Estimated by a model fitted to DFT

Crystal	Functional	Work of separation [J/m²]
Fm-3m La(100) on Pm-3m YZn(111)	ML-predicted r2SCAN+rVV10	2.03
C2/c LiTa3O8(110)/P2/c MgWO4(110) interface	ML-predicted r2SCAN+rVV10	1.3
P63/mmc Mo2GaC(0001)/Pnma Ir2Si(001) interface	ML-predicted r2SCAN+rVV10	5.2
P63/mmc NbSe2(0001)/Fd-3m YNi2(100) interface	ML-predicted r2SCAN+rVV10	2.18